A fitted model's guesses for real and hypothetical materials (not first-principles results):

Calculations on TiAl5 in Pmn21, #31 with ML-r²SCAN yield a widest phonon gap of 2 cm-1. With ML-r²SCAN, we obtain for TiNb6B4Ru2 in Pca21, #29 a widest phonon gap of 108 cm-1.